## Sc3Co4SiSe9 (P1, #1)
ML-DFT-r2SCAN results
bulk modulus B: 63 GPa

## Co2Ni6C (F-43m, #216)
ML-DFT-r2SCAN results
bulk modulus B: 221 GPa